Q: What does ML-r2SCAN with HSE06's shift give for amorphous Al62P38 oxide (remark: a learned potential made the glass; this method failed a lab check)?
A: The estimated Tauc band gap is 6.72 eV.

Task: estimate the ML-r2SCAN with HSE06's shift result for melt-quenched amorphous Ca-Al-O (cation ratio Ca:Al = 61:39) (remark: a learned potential made the glass; this method failed a lab check).
Answer: estimated Tauc band gap 5.03 eV

Task: estimate the ML-r2SCAN with HSE06's shift result for melt-quenched amorphous (Si0.74Ti0.19Ge0.07)O2 (remark: a learned potential made the glass; this method failed a lab check).
Answer: estimated Tauc band gap 5.00 eV

Q: What does ML-r2SCAN with HSE06's shift give for melt-quenched amorphous aluminum-selenium (56 at.% Al and 44 at.% Se) (remark: a learned potential made the glass; this method failed a lab check)?
A: The estimated Tauc band gap is 2.29 eV.

Q: What does ML-r2SCAN with HSE06's shift give for melt-quenched amorphous (Al0.66Sc0.34)2O3 (remark: a learned potential made the glass; this method failed a lab check)?
A: The estimated Tauc band gap is 5.83 eV.

Q: What does ML-r2SCAN with HSE06's shift give for amorphous Si85Bi15 oxide (remark: a learned potential made the glass; this method failed a lab check)?
A: The estimated Tauc band gap is 5.15 eV.

Q: What does ML-r2SCAN with HSE06's shift give for melt-quenched amorphous Pb-Ta-O (cation ratio Pb:Ta = 58:42) (remark: a learned potential made the glass; this method failed a lab check)?
A: The estimated Tauc band gap is 3.66 eV.

Q: What does ML-r2SCAN with HSE06's shift give for melt-quenched amorphous Sr-doped Nb2O5 (23 cation % Sr) (remark: a learned potential made the glass; this method failed a lab check)?
A: The estimated Tauc band gap is 4.34 eV.

Q: What does ML-r2SCAN with HSE06's shift give for melt-quenched amorphous germanium-antimony-tellurium (48 at.% Ge, 26 at.% Sb and 26 at.% Te) (remark: a learned potential made the glass; this method failed a lab check)?
A: The estimated Tauc band gap is 0.27 eV.

Q: What does ML-r2SCAN with HSE06's shift give for melt-quenched amorphous La-Ca-O (cation ratio La:Ca = 72:28) (remark: a learned potential made the glass; this method failed a lab check)?
A: The estimated Tauc band gap is 4.72 eV.

Task: estimate the ML-r2SCAN with HSE06's shift result for amorphous Y68Al22Zr10 oxynitride with 35% N (remark: a learned potential made the glass; this method failed a lab check).
Answer: estimated Tauc band gap 3.52 eV

Q: What does ML-r2SCAN with HSE06's shift give for melt-quenched amorphous germanium-arsenic-selenium (22 at.% Ge, 14 at.% As and 64 at.% Se) (remark: a learned potential made the glass; this method failed a lab check)?
A: The estimated Tauc band gap is 1.68 eV.

Q: What does ML-r2SCAN with HSE06's shift give for melt-quenched amorphous Si-B-Al-Ti-O (cation ratio Si:B:Al:Ti = 69:14:11:6) (remark: a learned potential made the glass; this method failed a lab check)?
A: The estimated Tauc band gap is 4.93 eV.

Q: What does ML-r2SCAN with HSE06's shift give for amorphous Y38N38Zr24 oxide (remark: a learned potential made the glass; this method failed a lab check)?
A: The estimated Tauc band gap is 4.25 eV.

Q: What does ML-r2SCAN with HSE06's shift give for melt-quenched amorphous Si-Sn-Al-O (cation ratio Si:Sn:Al = 54:34:12) (remark: a learned potential made the glass; this method failed a lab check)?
A: The estimated Tauc band gap is 3.99 eV.

Q: What does ML-r2SCAN with HSE06's shift give for amorphous Ga46Ag21Se33 (remark: a learned potential made the glass; this method failed a lab check)?
A: The estimated Tauc band gap is 0.70 eV.

Q: What does ML-r2SCAN with HSE06's shift give for amorphous Ti61Ta20Nb19 oxide (remark: a learned potential made the glass; this method failed a lab check)?
A: The estimated Tauc band gap is 4.11 eV.

Task: estimate the ML-r2SCAN with HSE06's shift result for melt-quenched amorphous Zn-Y-O (cation ratio Zn:Y = 73:27) (remark: a learned potential made the glass; this method failed a lab check).
Answer: estimated Tauc band gap 2.92 eV

Task: estimate the ML-r2SCAN with HSE06's shift result for amorphous Ni93La7 oxide (remark: a learned potential made the glass; this method failed a lab check).
Answer: estimated Tauc band gap 3.91 eV

Task: estimate the ML-r2SCAN with HSE06's shift result for melt-quenched amorphous antimony-tellurium-sulfur (38 at.% Sb, 44 at.% Te and 18 at.% S) (remark: a learned potential made the glass; this method failed a lab check).
Answer: estimated Tauc band gap 0.85 eV

Q: What does ML-r2SCAN with HSE06's shift give for amorphous Ge40Ta23Nb21Zr16 oxide (remark: a learned potential made the glass; this method failed a lab check)?
A: The estimated Tauc band gap is 4.66 eV.

Task: estimate the ML-r2SCAN with HSE06's shift result for melt-quenched amorphous Ta-Zr-Al-Ti-O (cation ratio Ta:Zr:Al:Ti = 39:38:17:6) (remark: a learned potential made the glass; this method failed a lab check).
Answer: estimated Tauc band gap 4.67 eV

Task: estimate the ML-r2SCAN with HSE06's shift result for melt-quenched amorphous strontium-tellurium-selenium-sulfur (33 at.% Sr, 43 at.% Te, 15 at.% Se and 9 at.% S) (remark: a learned potential made the glass; this method failed a lab check).
Answer: estimated Tauc band gap 1.39 eV

Task: estimate the ML-r2SCAN with HSE06's shift result for melt-quenched amorphous Ta-Si-La-O (cation ratio Ta:Si:La = 50:29:21) (remark: a learned potential made the glass; this method failed a lab check).
Answer: estimated Tauc band gap 5.05 eV

Q: What does ML-r2SCAN with HSE06's shift give for melt-quenched amorphous arsenic-tellurium (65 at.% As and 35 at.% Te) (remark: a learned potential made the glass; this method failed a lab check)?
A: The estimated Tauc band gap is 0.67 eV.

Task: estimate the ML-r2SCAN with HSE06's shift result for amorphous Hf56Zr25Al19 oxide (remark: a learned potential made the glass; this method failed a lab check).
Answer: estimated Tauc band gap 5.36 eV

Q: What does ML-r2SCAN with HSE06's shift give for amorphous Si91Y9 oxide (remark: a learned potential made the glass; this method failed a lab check)?
A: The estimated Tauc band gap is 6.88 eV.

Task: estimate the ML-r2SCAN with HSE06's shift result for melt-quenched amorphous Si28Al13.2O24.7N34.1 (remark: a learned potential made the glass; this method failed a lab check).
Answer: estimated Tauc band gap 5.02 eV

Q: What does ML-r2SCAN with HSE06's shift give for melt-quenched amorphous Sn-In-K-O (cation ratio Sn:In:K = 44:28:28) (remark: a learned potential made the glass; this method failed a lab check)?
A: The estimated Tauc band gap is 2.43 eV.

Q: What does ML-r2SCAN with HSE06's shift give for melt-quenched amorphous Nb-Bi-La-O (cation ratio Nb:Bi:La = 57:29:14) (remark: a learned potential made the glass; this method failed a lab check)?
A: The estimated Tauc band gap is 3.94 eV.

Q: What does ML-r2SCAN with HSE06's shift give for melt-quenched amorphous Y24.3Si16.2O40.4N19 (remark: a learned potential made the glass; this method failed a lab check)?
A: The estimated Tauc band gap is 4.27 eV.

Q: What does ML-r2SCAN with HSE06's shift give for amorphous Sb26Ge10S50Te14 (remark: a learned potential made the glass; this method failed a lab check)?
A: The estimated Tauc band gap is 1.49 eV.